Machine-learning estimates, not calculations

Task: estimate the estimated r²SCAN+rVV10 result for TaN(10-10) [P-6m2] on top of LuIr2(110).
Answer: work of separation per unit area 2.9 J m⁻²

Task: estimate the estimated r²SCAN+rVV10 result for Pm-3m Ti3AlC(100) on P63/mmc ZrNi3(10-10).
Answer: work of separation per unit area 3.9 J m⁻²

Task: estimate the estimated r²SCAN+rVV10 result for Cr(110) on top of Hf3Ge2(100).
Answer: work of separation per unit area 3.4 J m⁻²

Q: What does estimated r²SCAN+rVV10 give for P-6m2 WN(10-10) on P6/mmm HfB2(0001)?
A: The work of separation per unit area is 4.4 J m⁻².

Q: What does estimated r²SCAN+rVV10 give for Nb5N6(10-10) on top of ZrGe2(010)?
A: The work of separation per unit area is 3.8 J m⁻².

Task: estimate the estimated r²SCAN+rVV10 result for TmTl(110) on top of La3TaO7(110) (remark: this method failed a lab check: work of separation).
Answer: work of separation per unit area 1.7 J m⁻²

Task: estimate the estimated r²SCAN+rVV10 result for YGe3(021) on top of AlB2(0001).
Answer: work of separation per unit area 1.9 J m⁻²

Task: estimate the estimated r²SCAN+rVV10 result for CuAu(101) on top of Sn(101).
Answer: work of separation per unit area 1.8 J m⁻²